Crystal	Symmetry	Case	Method	Remark	Result
Zr	P6₃/mmc	dilute Sr impurity	ML-DFT-r2SCAN	-	heat of solution from its element 1.94 eV
Ba₂CaPd₂	Immm	-	ML-DFT-r2SCAN	-	formation energy -0.50 eV per atom
Li2TlBiCl6	R3	-	ML-DFT-HSE06	-	estimated band gap 4.41 eV
Ho on Ga2AsSb(110)	-	-	ML-DFT-r2SCAN	-	interface energy -3.15 J/m²
NaFeO3	R-3	-	ML-DFT-HSE06	-	estimated band gap 2.53 eV
C₁₅H₁₅NO₆S	P1̄	H–N antisite pair, charge: 0	ML-DFT-r2SCAN	-	energy to exchange two nearby atoms 1.40 eV
FeNiRh4Ga2	Cmmm	(100) surface	ML-DFT-r2SCAN	-	work function 4.75 eV
SrHfO₃/KNbO₃ (substrate: SrTiO₃(001))	-	-	an ML model of a dielectric-dependent hybrid with spin–orbit coupling	this method failed a lab check	electron barrier from the first layer into the second -3.12 eV
HfTiO4	P21212	(001) surface	ML-DFT-r2SCAN	-	ionization potential 7.70 eV
Ta₂₃Zn₉.₈O₆₇.₂ glass	-	-	ML-DFT-r2SCAN	a learned potential made the glass	static dielectric constant 18.0
Sn2As2N3	I4/mmm	-	ML-DFT-r2SCAN	-	mean linear thermal expansion at 300 K 15.2 ppm/K
Ti₂IrGa	Cmmm	-	ML-DFT-r2SCAN	-	plasma frequency 4.23 eV